Surrogate-model predictions

Within estimated r2SCAN+rVV10, P-6m2 MoP(10-10) on R-3c Ni3C(10-14) is found to have a work of separation of 4 J/m². Au(001) on Mo2N(100) (anti-anatase structure) was studied in estimated r2SCAN+rVV10 (remark: this method has passed no lab check, and failed one on pairs that react), where its work of separation equals 2.8 J/m². the CuPd(110)/HfO2(001) (baddeleyite structure) interface was studied in estimated r2SCAN+rVV10 (remark: this method failed a lab check: a work of adhesion's change between two substrates), where its work of separation equals 1.4 J/m². Pm-3m TiRu(110) on Im-3 CoSb3(110) was studied in estimated r2SCAN+rVV10 (remark: this method failed a lab check: work of separation), where its work of separation equals 3 J/m². Within estimated r2SCAN+rVV10, Fm-3m NdSe(100) on P3121 Se(10-10) (remark: this method failed a lab check: work of separation) is found to have a work of separation of 1.5 J/m². Cmcm LaRh(010) on I4/m Nb5Te4(110) was studied in estimated r2SCAN+rVV10, where its work of separation equals 1.2 J/m². Within estimated r2SCAN+rVV10, Pm-3m PdCu3(110) on P63/mmc VP(10-10) is found to have a work of separation of 2.7 J/m². Within estimated r2SCAN+rVV10, Pm-3m TmAu(110) on I-42m Zr3GeO8(001) (remark: this method failed a lab check: work of separation) is found to have a work of separation of 2.4 J/m². Within estimated r2SCAN+rVV10, Pm-3m NdHg(110) on P6/mmm BaAg5(11-21) is found to have a work of separation of 1.6 J/m². the Zn(0001)/Ni2Si(210) (Co2Si structure) interface was studied in estimated r2SCAN+rVV10 (remark: this method has passed no lab check, and failed one on pairs that react), where its work of separation equals 2.3 J/m². Fm-3m PaN(111) on Pnma SrV2O6(100) was studied in estimated r2SCAN+rVV10 (remark: this method failed a lab check: work of separation), where its work of separation equals 2.7 J/m². Within estimated r2SCAN+rVV10, R-3c Ti2O3(0001) on P63/mmc Ti2GaN(0001) is found to have a work of separation of 3.2 J/m².